Estimates for ideal, clean interfaces

According to surrogate r²SCAN+rVV10, the TiAl₃(112)/α-W(110) interface has a W_sep of 4.91 J/m2.
At the surrogate r²SCAN+rVV10 level, the Mo₃B₂(100)/Ra(110) interface shows a W_sep of 1.75 J/m2.
At the surrogate r²SCAN+rVV10 level, the NaInSe₂(011̄2)/Ag₂BaSnS₄(100) interface shows a W_sep of 0.95 J/m2.
According to surrogate r²SCAN+rVV10, the Pd₃B(001)/Ta₂AlC(0001) interface has a W_sep of 4.51 J/m2.